Estimates, from a fitted model

# ML-estimated high-frequency dielectric constant; ML-estimated bulk modulus [GPa]; ML-estimated static dielectric constant; ML-estimated enthalpy of formation ΔH_f [eV/atom]
ScZn3Cl9 2.98 16.6 6.2 -1.70
MoTe0.06Se1.94 13.6 46.5 14.1 -0.77
ErInN2 7.3 171 28.9 -1.04
La2MgS4 6.2 67 18.7 -2.24
SnNCl 4.60 40.2 11.0 -0.50
MgCr1.79Rh0.21O4 4.22 188 9.1 -2.53